Estimated by a model fitted to DFT

When the (N_i + Re_Hf) complex in m-HfO2 is calculated with ML-DFT-HSE06, the binding energy (positive if they attract) (Re_Hf(0) + N_i(-1) → Re_Hf–N_i(-1)) is 1.21 eV.